Formula, Symmetry, Case, Functional, Remark, Result
CuBe₄O₄F, "R3̄m, no. 166", -, ML-r2SCAN+U, -, hole mass 4 m_e
Li6HfSi2Pb3O12, Ama2, -, ML-HSE, -, electronic permittivity 3.7
Ca12Al14O33, I-4, interstitial H, "an ML model of the study of a defect (r2SCAN, against HSE06's band edges, with one trapped carrier's self-interaction removed)", further charges may be stable, "defect's formation energy in mid-gap, under the growth that favours it 0.3 eV"
MgPt6Zn5, Immm, (010) surface, ML-r²SCAN, -, adsorption energy of H by r2SCAN -0.6 eV
RbNbB2O6, Pc, -, ML-r2SCAN+U and HSE06, -, electronic permittivity 3.1
NbZn3 on AlN(10-10), -, -, ML-r2SCAN with HSE06 band edges, this method failed a lab check, electron barrier 2.8 eV
MnO(SO4), P-1, "(11-1) surface, from the bulk band edges", ML-r²SCAN, -, ionization energy 8.0 eV
CaO₂(001) on rhombohedral MoS₂(0001), -, -, ML-r2SCAN+rVV10 with HSE06 band edges, -, valence offset (film less substrate) -0.8 eV
junction between In₀.₄₃₇₅Ga₀.₅₆₂₅As and In₀.₁₂₅Al₀.₈₇₅P (substrate: AlAs₀.₁₂₅P₀.₈₇₅(001)), -, -, ML-HSE06+SOC, this method failed a lab check, hole barrier from the first layer into the second 1.3 eV
platinum diselenide, "P3̄m1, no. 164", -, ML-r2SCAN+rVV10, -, mean linear thermal expansion at 300 K 10 ppm/K
junction between Ge and In₀.₅₆₂₅Al₀.₄₃₇₅P (substrate: Si₀.₅Ge₀.₅(001)), -, -, ML-HSE06+SOC, this method failed a lab check, electron barrier from the first layer into the second 0.0 eV
vanadium pentoxide, "Cc, no. 9", Li in an interstitial position (Liᵢ), ML-HSE, further charges may be stable, transition level above valence band (+1/0) 2.6 eV
Pnma LaLuO3(100) on F-43m AlAs(110), -, -, ML-r2SCAN+rVV10 with HSE06 band edges, -, valence offset (film less substrate) -2.5 eV
BHfTaO₆, "P2₁2₁2₁, no. 19", -, ML-HSE, -, electronic permittivity 4.1
ZrCo₂Ga₅, "I4/mmm, no. 139", (116) surface plane, ML-r²SCAN, -, work function 4.4 eV
"amorphous TiO₂–HfO₂–ZrO₂–SiO₂ (53 mol% TiO₂, 25 mol% HfO₂, 16 mol% ZrO₂, 6 mol% SiO₂)", -, -, ML-r2SCAN+rVV10, a learned potential made the glass, density 5.6 g/cm³
Zn₂Ti₂O₅, "Pm, no. 6", "neutral O vacancy (VO), O-rich", ML-r²SCAN, -, defect formation energy 4.9 eV
"amorphous Y₂O₃–K₂O–P₂O₅–B₂O₃ (66 mol% Y₂O₃, 20 mol% K₂O, 7 mol% P₂O₅, 7 mol% B₂O₃)", -, -, ML-r2SCAN+rVV10, a learned potential made the glass, Young's modulus 77 GPa
a-SiO₂ with a La₃Ti overlayer, -, -, ML-r²SCAN, a learned potential made the glass; this method failed a lab check, effective work function 3.1 eV
SrCa₃Th₄Sb₈, "C2/m, no. 12", "Ca-on-Th antisite (CaTh), in the growth that favours it most", ML-r2SCAN with HSE06 band edges, further charges may be stable, formation energy with Fermi level in mid gap 0.6 eV
YThTa₃Fe₉Pt₄, "Amm2, no. 38", (100) surface plane, ML-r²SCAN, -, work function 3.7 eV
junction between Al₀.₃₇₅Ga₀.₆₂₅As and In₀.₂₅Al₀.₁₈₇₅Ga₀.₅₆₂₅As (substrate: In₀.₃₁₂₅Ga₀.₆₈₇₅As(001)), -, -, ML-HSE06+SOC, this method failed a lab check, hole barrier from the first layer into the second 0.0 eV
TaAs₂(201̄)/BaSnO₃(110), -, -, ML-r2SCAN+rVV10, this method failed a lab check, work of separation 1.4 J/m²
Re(0001) bonded to anti-rutile-structured Ti₂N(101), -, -, ML-r2SCAN+rVV10, this method failed a lab check, work of separation 3.7 J/m²
CuAu(101) on YOF(0001) (rhombohedral oxyfluoride structure), -, -, ML-r2SCAN+rVV10 with HSE06 band edges, -, electron barrier 3.6 eV
CeFe₂Sn₄Sb₃, "P4/nmm, no. 129", "neutral Fe vacancy (VFe), Fe-rich", ML-r²SCAN, -, defect formation energy 0.1 eV
"amorphous ZrO₂–SiO₂–ZnO (77 mol% ZrO₂, 16 mol% SiO₂, 7 mol% ZnO)", -, -, ML-r2SCAN with HSE06's shift, a learned potential made the glass; this method failed a lab check, estimated Tauc gap 5.2 eV
junction between β-Al₀.₅In₀.₂₅Ga₁.₂₅O₃ and β-AlGaO₃ (substrate: β-Al₁.₅Ga₀.₅O₃(2̄01)), -, -, an ML model of a dielectric-dependent hybrid+SOC, this method failed a lab check, electron barrier from the first layer into the second 0.7 eV
"InGaAs₂(100) [zincblende (110)] on AgTaF₆(102), coincidence cell 3", -, -, ML-r2SCAN+rVV10 with HSE06 band edges, -, valence offset (film less substrate) 2.6 eV
LiNb2CO2, P-3m1, (01-13) surface, ML-r²SCAN, -, surface energy 1.3 J/m2
BaCaMgWO₆, "F4̄3m, no. 216", -, ML-r2SCAN+U, -, bulk modulus 141 GPa
NaAuAs, Pnma, -, ML-r²SCAN, -, estimated band gap 0.0 eV